Machine-learning estimates, not calculations

Formula & Functional & Remark & Work of separation [J/m²] \\
\hline
Fm3̄m Rb₂PtCl₆(111) deposited on P4/n SrBr₂(100) & estimated r2SCAN+rVV10 & - & 0.37 \\
In (110) on a PtSi (101) substrate & estimated r2SCAN+rVV10 & - & 1.9 \\
Ce (111)/4H-type SiC (11$\bar{2}$0) & estimated r2SCAN+rVV10 & this method failed its lab check & 3.17 \\
SrCaGe (001) on a LaOF (101) substrate & estimated r2SCAN+rVV10 & - & 0.72 \\
TaB$_{2}$ (10$\bar{1}$1) on a KBrO$_{3}$ (11$\bar{2}$0) substrate & estimated r2SCAN+rVV10 & this method failed a lab check: work of separation & 2.68 \\
CoB (001) on a MoB (001) substrate & estimated r2SCAN+rVV10 & - & 4.87 \\
Pnnm Pd2B(010) on Cmce KO(110) & estimated r2SCAN+rVV10 & this method failed a lab check: work of separation & 1.21 \\
SmRh (110) on a HoRh (110) substrate & estimated r2SCAN+rVV10 & - & 3.22 \\
Pb (111)/LiYF$_{4}$ (101) & estimated r2SCAN+rVV10 & this method failed a lab check: a work of adhesion's change between two substrates & 0.29 \\
FeRh (100) on a Ga (111) substrate & estimated r2SCAN+rVV10 & - & 3.33 \\
Pt (001)/Sr-terminated SrVO$_{3}$ (001) & estimated r2SCAN+rVV10 & this method has passed no lab check, and failed one on pairs that react & 1.64 \\
Re(0001) on MoO2(100) (tugarinovite structure) & estimated r2SCAN+rVV10 & this method has passed no lab check, and failed one on pairs that react & 2.13 \\